pyrite iridium pernitride, (100) surface plane
functional: ML-r²SCAN
work function: 4.68 eV